PdFeNa<sub>4</sub>O<sub>6</sub> (C2, No. 5), temperature: 300 K / ML-r2SCAN+U / isotopically pure lattice thermal conductivity: 6.2 W/(m K)
V<sub>4</sub>Ag<sub>11</sub>O<sub>16</sub> (P1, No. 1), temperature: 300 K / ML-r2SCAN+U / isotopically pure lattice thermal conductivity: 0.64 W/(m K)
terbium(III) sulfide (Tb<sub>2</sub>S<sub>3</sub>) (R-3c, No. 167) / ML-r²SCAN / mean lattice thermal conductivity with one isotope of each element at 300 K by the Boltzmann equation in r2SCAN: 5.3 W/(m K)
RbAgIn2Te4 (C2/c), temperature: 300 / ML-r2SCAN+rVV10 / mean lattice thermal conductivity with one isotope of each element at 300 K by the Boltzmann equation in r2SCAN: 0.320 W/(m K)
Ti3Ru2O11 (P-1), at 300 K / ML-r²SCAN / isotopically pure lattice thermal conductivity: 7.3 W/(m K)
Co2BiSb3Se8O4 (Pnna) / ML-r2SCAN+rVV10 / mean lattice thermal conductivity with one isotope of each element at 300 K by the Boltzmann equation in r2SCAN: 1.39 W/(m K)
C3H11IN2 (P21/c), at 300 K / ML-r2SCAN+rVV10 / isotopically pure lattice thermal conductivity: 1.15 W/(m K)
ordered NaIn<sub>0.5</sub>Al<sub>0.5</sub>S<sub>2</sub> (R3m, No. 160), temperature: 300 / ML-r²SCAN / mean lattice thermal conductivity with one isotope of each element at 300 K by the Boltzmann equation in r2SCAN: 2.47 W/(m K)
Bi3ZnCoS7 (P21212), at 300 K / ML-r²SCAN / isotopically pure lattice thermal conductivity: 1.13 W/(m K)
ZnV<sub>2</sub>CaF<sub>8</sub> (P-1, No. 2), temperature: 300 K / ML-r²SCAN / isotopically pure lattice thermal conductivity: 3.5 W/(m K)
cadmium hydroxychloride (Cd(OH)Cl) (P4<sub>2</sub>/m, No. 84) / ML-r²SCAN / mean lattice thermal conductivity with one isotope of each element at 300 K by the Boltzmann equation in r2SCAN: 2.06 W/(m K)
Ca<sub>3</sub>BN<sub>3</sub> (P4/mmm, No. 123) / ML-r²SCAN / mean lattice thermal conductivity with one isotope of each element at 300 K by the Boltzmann equation in r2SCAN: 9.6 W/(m K)
LuOCl (R-3m) / ML-r²SCAN / mean lattice thermal conductivity with one isotope of each element at 300 K by the Boltzmann equation in r2SCAN: 11.9 W/(m K)
Ca2ZrNi2S3O3 (R-3m), at 300 K / ML-r²SCAN / isotopically pure lattice thermal conductivity: 5.3 W/(m K)
CBi2O6 (Cc), at 300 K / ML-r²SCAN / isotopically pure lattice thermal conductivity: 1.19 W/(m K)
LaMn<sub>2</sub>AgS<sub>4</sub> (I-42m, No. 121), temperature: 300 K / ML-r²SCAN / isotopically pure lattice thermal conductivity: 1.15 W/(m K)